ML-r2SCAN+rVV10 predicts that the (10-12) surface of Re2C in P63/mmc has a WF of 5.0 eV.
ML-r2SCAN gives orthorhombic Hf2Sn3 (170) in #63 a WF of 4.3 eV.